{"compound": "Nb3In on Cd2SeTe(001)", "method": "ML-r2SCAN with HSE06 band edges", "remark": "this method failed a lab check", "barrier height Φ_Bn [eV]": 0.07}
{"compound": "Rh2Sn contact to 6H-SiC(0001)", "method": "ML-r2SCAN with HSE06 band edges", "remark": "this method failed a lab check", "barrier height Φ_Bn [eV]": 1.19}
{"compound": "Ti3SiC2 contact to 3C-SiC(100)", "method": "ML-r2SCAN with HSE06 band edges", "remark": "this method failed a lab check", "barrier height Φ_Bn [eV]": 0.18}
{"compound": "Nb3Sn contact to ZnTe(110)", "method": "ML-r2SCAN with HSE06 band edges", "remark": "this method failed a lab check", "barrier height Φ_Bn [eV]": 1.14}